Calculated results with some random noise added

Within approximate HSE, an O-site vacancy in monoclinic hafnia is found to have a transition level above valence band (0/-1) of 5.48 eV.